## lithium chlorite (LiClO2) in P42/ncm, (100) face, from the bulk band edges
ML-DFT-r2SCAN results
IP: 6.67 eV

## zinc iron scandium oxide Zn2FeScO5 in P63/mmc, neutral Va_O, oxygen chemical potential at its upper limit
ML-r2SCAN+U results
energy of formation: 4.27 eV

## manganese niobium telluride MnNbTe in P4/nmm, (001) face
ML-DFT-r2SCAN results
E_vac − EF: 4.11 eV

## protactinium iridium chloride Pa2IrCl in R-3m
ML-r2SCAN+rVV10 results
B0: 87 GPa

## Rb7SrTaZn7Pd7F56 in P-1, vacancy-mediated fluorine self-diffusion, ion charge: -1, path: the easiest
ML-HSE06 on a learned potential's paths results
barrier height for migration: 0.70 eV

## Zr3IrYAuZn3 in P31m
ML-DFT-r2SCAN results
B0: 118 GPa

## CdRuO4 in P2/c, Cd migration by the interstitial mechanism, charge: 2, path: the easiest
ML-HSE06 on a learned potential's paths results
barrier height for migration: 0.36 eV

## Pd in Fm-3m, dilute Cu solute
ML-DFT-r2SCAN results
solution energy relative to the elemental solute: -0.19 eV

## Sr3Pt2Al7 in Cmmm
ML-DFT-r2SCAN results
plasma frequency: 3.97 eV

## tantalum selenide TaSe5 in I41/acd
ML-rev-vdW-DF2 results
estimated bandgap: 0.00 eV

## amorphous AlMgZrHfOx (Al:Mg:Zr:Hf = 60:17:17:6)
ML-r2SCAN+rVV10 results
remark: a learned potential made the glass
formation energy relative to the pure elements: -3.31 eV/atom

## amorphous Ge–Si–S (4 at.% Ge, 17 at.% Si and 79 at.% S)
an ML model of a learned potential results
specific mass: 1.81 g/cm3

## amorphous SiO2 covered by crystalline Ti3Nb
ML-DFT-r2SCAN results
remark: a learned potential made the glass; this method failed a lab check
eWF: 3.77 eV

## tantalum protactinium copper germanide TaPa4Cu4Ge4 in I4/m
ML-DFT-r2SCAN results
G: 64 GPa

## TiC contact on diamond (111)
ML-DFT-r2SCAN results
interface energy E_int: 2.84 J m-2

## intermetallic V4Rh5 in I4/mmm
ML-DFT-r2SCAN results
B0: 235 GPa

## Fm-3m KH (100) deposited on R-3m BaGeF6 (11-20)
ML-r2SCAN+rVV10 results
remark: this method failed a lab check
work per unit area to separate the interface into two free surfaces: 0.29 J m-2

## strontium calcium hafnium carbide Sr4Ca2Hf9C12 in R-3m
ML-DFT-r2SCAN results
room-temperature resistivity: 41.2 μΩ-cm

## ordered Ba2Ge0.5Si0.5 in R-3m
ML-DFT-HSE06 results
estimated bandgap: 0.08 eV

## Fd-3m MgCu2(111) on Fm-3m Cu(111), fit 3
ML-r2SCAN+rVV10 results
remark: this method failed a lab check
work per unit area to separate the interface into two free surfaces: 3.32 J m-2

## Li3In4Ag9Cl18F6 in C2/m
ML-DFT-r2SCAN results
electronic part of the relative permittivity at the r²SCAN level: 3.37

## thallium plutonium manganese chloride TlPuMnCl6 in P312
ML-DFT-HSE06 results
estimated bandgap: 3.34 eV

## monolayer GaS on ZrSiS
ML-r2SCAN+rVV10 with HSE06 band edges results
remark: this method failed a lab check
Schottky barrier Φn: 1.28 eV

## copper aluminum molybdenum nitride CuAl3MoN5 in P21
ML-DD-r2SCANH with spin-orbit coupling results
estimated bandgap: 1.21 eV